Approximate values from a learned model for materials that may not exist (not calculations).

When Li7AsN4 (space group P-43m) (temperature: 300) is calculated with ML-r2SCAN, the isotropic average of the lattice thermal conductivity tensor at 300 K without isotopic disorder (phonon Boltzmann equation, r2SCAN meta-GGA) is 6.9 W/(m K).
We ran ML-HSE06 on BaMgO2 (space group P3_121) and found that its ε_∞ is 3.23.
We ran ML-r2SCAN on the (110) surface of Mg13In16 (space group I-43m) and found that its specific surface energy is 0.51 J/m2.
When amorphous Si52La48 oxynitride with 37% N is calculated with ML-r2SCAN (remark: a learned potential made the glass), the formation energy per atom (ΔE_f) is -2.61 eV/atom.
We ran ML-r²SCAN+rVV10 with HSE06 band edges on trigonal SiO2(01-11) covered by cubic CsCl(110), coincidence cell 2 and found that its valence band offset E_v(CsCl) − E_v(SiO2) is 2.28 eV.
We ran ML-r2SCAN on Na2Dy2Cu(BO3)3 (space group Amm2) (remark: 4f levels left out) and found that its predicted energy gap is 2.51 eV.
We ran ML-r2SCAN on Ga and Li on each other's sites in Li4CdGa2 (space group R-3m) (charge: 0) and found that its energy cost of swapping two nearby atoms is 0.83 eV.
When YNb3Cu6S7 (space group P-42m) is calculated with ML-r2SCAN, the bulk resistivity at room temperature is 83 μΩ·cm.
When the (110) surface of La2Pd4GaSb3 (space group P-4m2) is calculated with ML-RPBE, the DFT-RPBE adsorption energy E_ads of H is -0.14 eV.
When amorphous As9Ge7Sb4Se80 is calculated with ML-r²SCAN+rVV10 (remark: a learned potential made the glass), the formation energy per atom (E_form) is -0.02 eV/atom.
We ran ML-r2SCAN on the point defect V_Sc^{0} in Rh2Sc11 (space group I-43m) (Sc-rich regime) and found that its formation enthalpy is 1.57 eV.
When Ga0.3125In0.6875P/AlSb0.0625As0.9375, strained to InP (001) is calculated with ML-HSE06 with spin–orbit coupling (remark: this method failed a lab check), the conduction band offset E_c(AlAs0.9375Sb0.0625) − E_c(In0.6875Ga0.3125P) is 0.27 eV.
We ran ML-r2SCAN on LiSb(PO4)2 (space group C2/m) (at 300 K) and found that its lattice thermal conductivity without isotope scattering is 3.7 W/(m K).
When Na2Ba4O5 (space group Cm) is calculated with ML-r2SCAN, the static ε_r is 23.4.
We ran ML-r2SCAN on LuAgTeAsO7 (space group P2/m) and found that its ε_∞ is 4.41.
When the (10-11) face of TbW6S8 (space group R-3) is calculated with ML-r2SCAN, the specific surface energy is 0.73 J/m2.
We ran ML-r²SCAN+rVV10 on amorphous HfO2–Al2O3–SiO2 (67.9 mol% HfO2, 25.8 mol% Al2O3, 6.3 mol% SiO2) (remark: a learned potential made the glass) and found that its ρ is 7.02 g cm⁻³.
We ran ML-r²SCANh on AlMn3O12 (space group R3c) (remark: without LO-TO splitting) and found that its ω_max(Γ) is 1161 cm-1.
We ran ML-r2SCAN on amorphous Ti0.62Ta0.38O2.19 (remark: a learned potential made the glass) and found that its low-frequency dielectric constant is 25.4.
When CuZr2(AsO4)3 (space group R-3c) is calculated with ML-r2SCAN, the formation enthalpy is -2.02 eV/atom.
When O diffusion via vacancies in BaGeO3 (space group Pm-3m) (ion charge: -2, path: the easiest) is calculated with ML-r²SCAN on a learned potential's paths, the barrier height for migration is 0.89 eV.
We ran ML-r²SCAN+D3 on amorphous Te35S65 (remark: a learned potential made the glass) and found that its predicted electronic gap not counting tail states is 1.31 eV.
When NaTaO3/SrHfO3, strained to BaZr0.25Ti0.75O3 (001) is calculated with an ML model of a dielectric-dependent hybrid with spin–orbit coupling (remark: this method failed a lab check), the valence band offset E_v(NaTaO3) − E_v(SrHfO3) is 0.41 eV.
When a film of CrPt on amorphous HfSiO4 is calculated with ML-r2SCAN (remark: a learned potential made the glass; this method failed a lab check), the EWF is 4.70 eV.
We ran ML-r²SCAN+rVV10 on PrRhS3 (space group Cmcm) and found that its shear modulus is 56 GPa.
When amorphous Si0.9Al0.1O1.67N0.19 on SiGe is calculated with ML-r²SCAN with hybrid band edges (remark: a learned potential made the glass; this method failed a lab check), the conduction band offset E_c(Si0.9Al0.1O1.67N0.19) − E_c(SiGe) is 3.39 eV.
When LaMg2Si2 (space group I4/mmm) is calculated with ML-r2SCAN, the ħω_p is 4.11 eV.
When Ca8MgZn3Te12 (space group Immm) is calculated with ML-r2SCAN (remark: without LO-TO splitting), the ω_max(Γ) is 229 cm-1.
We ran ML-r2SCAN on Pa2W3Ge4 (space group P2_1/c) and found that its predicted energy gap is 0.00 eV.
We ran ML-HSE06 with spin–orbit coupling on In0.4375Ga0.5625As/In0.3125Al0.6875As0.625P0.375 on In0.375Ga0.625As(001) (remark: this method failed a lab check) and found that its valence band offset E_v(In0.4375Ga0.5625As) − E_v(In0.3125Al0.6875As0.625P0.375) is 0.45 eV.
When the (20-1) face of SrMn(AsO4)2 (space group C2/m) is calculated with ML-r²SCAN+U, the ionization potential (IP) is 7.68 eV.
When interstitial As in K8As2Po (space group Pmn21) is calculated with ML-HSE06 (remark: further charges may be stable), the (0/−1) charge transition level above the VBM is 0.81 eV.